Approximate values: calculated results with some random noise added.

The energy of segregation per defect obtained with approximate r²SCAN for a Σ5(210) grain boundary in Cu with C in hole 1 is -0.56 eV.
Modelling a Σ11(332) grain boundary in Rh, second form, with C in hole 1 and H in hole 2 and S for its roomy atom and C for its tight atom with approximate r²SCAN, one finds that the energy of segregation per defect is -0.26 eV.
Density functional theory with approximate HSE06 (Ansatz, on a learned potential's structure, coarse mesh) puts the energy of segregation per defect for a Σ5 twist (100) grain boundary in W with N in hole 2 at -3.7 eV.
The approximate r²SCAN result for the energy of segregation per defect of a Σ11(113) GB in Cu with two C interstitials (sites 1 and 3) in a 3× supercell is about -0.6 eV.
In the case of a (10-14) Ru GB with S solute in interstitial void 1, the energy of segregation per defect from approximate LDA (Quantum ESPRESSO, on a learned potential's structure) is about -2.47 eV.
